orthorhombic intermetallic ScAl6Fe2Ni3 [Pmmm, No. 47]
functional: ML-r2SCAN
bare plasma frequency ωpl: 2.7 eV

NbVO [P-3m1]
functional: ML-r²SCAN, from the Fermi surface
mean free-carrier plasma frequency ωpl: 3.7 eV